Estimated by a model fitted to DFT

Task: estimate the estimated HSE06 result for a nearest-neighbor pair of an extra, interstitial Zn atom and a Li atom occupying a Zn site in wurtzite ZnO (P63mc).
Answer: binding energy in the neutral charge state 4.71 eV